Machine-learning estimates, not calculations

| crystal | symmetry | system | method | remark | result |
|---|---|---|---|---|---|
| baddeleyite-type HfO2 | - | B replacing a Hf atom paired with a Na_i interstitial | estimated HSE06 | - | binding energy (positive if they attract) (B_Hf(-1) + Na_i(+1) → B_Hf–Na_i(0)) 1.43 eV |
| In2O3 | Ia-3 | Sb hopping via vacancies, bixbyite, on In's site, paired with a vacancy of In, charge -1 | ML-estimated r2SCAN | - | migration barrier 2.49 eV |
| anatase TiO2 | - | nearest-neighbour configuration of the W_Ti substitutional defect and Re occupying one Ti site | estimated HSE06 | shallow levels aren't counted | E_C − ε(+4/+3) 0.87 eV |
| silicon | - | interstitial Na atom paired with a single Si vacancy at nearest-neighbour distance | surrogate HSE06 | - | binding energy of the neutral pair 1.45 eV |
| wurtzite AlN | P63mc | Sr at an Al site paired with an extra, interstitial H atom | ML-predicted HSE06 | shallow levels aren't counted | position of the +2/+1 level above the VBM 0.23 eV |
| 4H-SiC | - | silicon vacancy beside gallium at a carbon site | ML-estimated HSE06 | shallow levels aren't counted | transition level above valence band (0/-1) 1.28 eV |
| wurtzite GaN | - | interstitial Na as a nearest neighbour of Fe on the Ga sublattice | ML-predicted HSE06 | - | energy gain upon Fe_Ga(0) + Na_i(+1) → Fe_Ga–Na_i(+1) 0.07 eV |
| ZnO | P63mc | interstitial cobalt diffusion, wurtzite, charge 0 | ML-estimated HSE06 | - | migration barrier 0.55 eV |
| HfZrO4 | Pc | La on Hf's site next to Sc on Hf's site, an ordered alloy | estimated HSE06 | shallow levels aren't counted | location of ε(+1/0) above the valence band edge 0.66 eV |
| monoclinic ZrO2 | P21/c | C atom occupying a Zr site next to F in place of one O atom | ML-HSE06 | - | fixed-charge binding energy (q = +2) 0.51 eV |
| α-Al2O3 | R-3c | W_Al-Co_i complex | ML-estimated HSE06 | - | binding energy (positive if they attract) (W_Al(+2) + Co_i(+2) → W_Al–Co_i(+4)) -1.27 eV |
| InGaZnO4 | P2/m | Mn on the Zn sublattice next to Ti substituting for In, an ordered alloy | surrogate HSE06 | - | binding energy, neutral complex from neutral partners 0.03 eV |
| quartz-type GeO2 | - | first-neighbour pair formed by K at an interstitial site and the C interstitial | ML-predicted HSE06 | - | fixed-charge binding energy for C_i(0) + K_i(+1) → C_i–K_i(+1) 0.87 eV |
| zinc-blende InP | - | Zn on the In sublattice adjacent to B substituting for In | estimated HSE06 | - | binding energy at E_F = the valence band's top -0.05 eV |
| α-quartz SiO2 | P3221 | complex of Mg in place of one Si atom and a V_Si vacancy | ML-HSE06 | shallow levels aren't counted | -2/-4 level relative to the VBM 5.88 eV |
| BAs | - | interstitial Pd atom in the 0 charge state, zinc-blende | ML-estimated r2SCAN | - | migration barrier 1.04 eV |
| β-Ga2O3 | - | Ge on the Ga sublattice in the first coordination shell of C on the Ga sublattice | ML-HSE06 | - | stabilization energy of the pair in C_Ga(+2) + Ge_Ga(+1) → C_Ga–Ge_Ga(+3) -0.38 eV |
| ZrSiO4 | I41/amd | Mn_Zr-Ti_Si complex | estimated HSE06 | shallow levels aren't counted | +1/0 charge-state transition energy above the VBM 1.02 eV |
| Cu2O | Pn-3m | Hf on interstitial sites carrying total charge +4, cuprite | surrogate HSE06 | - | migration barrier 1.16 eV |
| Sc2O3 | Ia-3 | W migration by the interstitial mechanism, bixbyite, charge +1 | ML-predicted r2SCAN | - | diffusion barrier 2.19 eV |
| zinc-blende GaSb | - | Na on Ga's site next to a vacancy of Ga | surrogate HSE06 | - | charge-neutral pair binding energy 1.04 eV |
| CaF2 | Fm-3m | aluminum replacing a calcium atom next to a fluorine vacancy | ML-predicted HSE06 | shallow levels aren't counted | (0/-1) level measured from the valence band maximum 9 eV |